Estimated by a model fitted to DFT

Q: What does estimated r²SCAN+rVV10 give for P63/mmc Ti3AlC2(0001) on Pnma SnSe(100) (remark: this method failed a lab check: work of separation)?
A: The interfacial work of separation is 2.8 J/m^2.

Q: What does estimated r²SCAN+rVV10 give for cubic YbHg (100) deposited on tetragonal CoPt (001)?
A: The interfacial work of separation is 3.2 J/m^2.

Task: estimate the estimated r²SCAN+rVV10 result for cubic MgAu (100) deposited on cubic HoTe (100).
Answer: interfacial work of separation 1.4 J/m^2

Task: estimate the estimated r²SCAN+rVV10 result for CsCl-type YAg (111) deposited on cubic FeNi3 (111).
Answer: interfacial work of separation 3.2 J/m^2

Q: What does estimated r²SCAN+rVV10 give for face-centered cubic Ag (111) deposited on cubic K2SnCl6 (110) (remark: this method failed a lab check: work of separation)?
A: The interfacial work of separation is 0.3 J/m^2.

Task: estimate the estimated r²SCAN+rVV10 result for P63/mmc Re(0001) on Pnma TiSi(210).
Answer: interfacial work of separation 4.3 J/m^2

Q: What does estimated r²SCAN+rVV10 give for tetragonal Zr3Te (110) deposited on cubic Ir (100)?
A: The interfacial work of separation is 6.2 J/m^2.

Task: estimate the estimated r²SCAN+rVV10 result for cubic Nb3Pt (100) deposited on cubic NaF (100) (remark: this method failed a lab check: work of separation).
Answer: interfacial work of separation 0.8 J/m^2